Surrogate-model predictions

When the hexagonal TaB2(0001)/cubic YIr2(111) interface is calculated with surrogate r²SCAN+rVV10, the work of separation is 4.78 J/m².
We ran surrogate r²SCAN+rVV10 on Pt(111) on ZrO2(111) (baddeleyite structure) (remark: this method failed a lab check: a work of adhesion's change between two substrates) and found that its work of separation is 1.24 J/m².
When the cubic LaMg2(111)/TaN(10-10) (P-6m2) interface is calculated with surrogate r²SCAN+rVV10, the work of separation is 2.35 J/m².
We ran surrogate r²SCAN+rVV10 on the orthorhombic NiGe(101)/hexagonal Be(10-11) interface and found that its work of separation is 3.26 J/m².
We ran surrogate r²SCAN+rVV10 on P-6m2 WC(10-11) on Pnma HfSi(110) and found that its work of separation is 3.57 J/m².
When the cubic Cr(110)/monoclinic MgGeO3(110) interface is calculated with surrogate r²SCAN+rVV10 (remark: this method failed a lab check: work of separation), the work of separation is 1.8 J/m².
When Pm-3m VTc(100) on F-43m ErNiSb(110) is calculated with surrogate r²SCAN+rVV10 (remark: this method failed a lab check: work of separation), the work of separation is 3.22 J/m².
We ran surrogate r²SCAN+rVV10 on the cubic V(110)/orthorhombic BaZnOS(110) interface (remark: this method failed a lab check: work of separation) and found that its work of separation is 2.93 J/m².